Estimated by a model fitted to DFT

[surrogate HSE06] Hf0.5Zr0.5O2 in hafnia's polar orthorhombic form, with Hf and Zr in alternate (001) planes, Re on Hf's site next to a vacancy of O: binding energy of the complex formed via Re_Hf(+3) + v_O(+2) → Re_Hf–v_O(+5) = -0.4 eV
[ML-predicted HSE06] alpha-quartz GeO2 in P3121, Ca on Ge's site next to Te on O's site: energy lowering upon pairing, Ca_Ge(+1) + Te_O(+2) → Ca_Ge–Te_O(+3) = 5.29 eV
[surrogate HSE06] HfO2 in Pca21, Zr-on-Hf substitution and the W-on-Hf substitution side by side (remark: shallow levels aren't counted): ε(0/-1) measured down from the conduction band edge = 1.25 eV
[ML-predicted HSE06] C-type Sc2O3, Na on Sc's site next to a vacancy of O: binding energy (positive if they attract) (Na_Sc(-2) + v_O(0) → Na_Sc–v_O(-2)) = 0.05 eV
[surrogate HSE06] β-Ga2O3, first-neighbour pair formed by the Mo_Ga substitutional defect and C occupying one O site: binding energy associated with C_O(0) + Mo_Ga(+1) → C_O–Mo_Ga(+1) = 0.66 eV
[ML-predicted HSE06] diamond cubic Si, F_i-Li_i pair (remark: shallow levels aren't counted): thermodynamic charge transition level (+2/0) from the valence band = 0.29 eV
[ML-estimated HSE06] cuprite Cu2O, Cl_O-Sn_Cu pair: charge-neutral pair binding energy = 1.3 eV
[ML-predicted HSE06] rock-salt MgO, first-neighbour pair formed by a single N atom replacing O and a single Ni interstitial: binding energy (positive if they attract) (N_O(+1) + Ni_i(+2) → N_O–Ni_i(+3)) = 0.26 eV
[ML-HSE06] Ge-I, one Fe atom in an interstitial position as a nearest neighbour of Al occupying one Ge site (remark: shallow levels aren't counted): ε(+1/0) − E_V = 0.04 eV
[ML-estimated HSE06] zinc-blende AlAs, Na on Al's site next to Te on As's site (remark: shallow levels aren't counted): position of the 0/-1 level above the VBM = 0.44 eV
[surrogate HSE06] w-AlN, Fe on Al's site next to Li on Al's site: binding energy (positive if they attract) (between neutral defects) = 0.4 eV
[ML-HSE06] 4H-SiC, F on Si's site next to P on Si's site: neutral-state association energy = 2.15 eV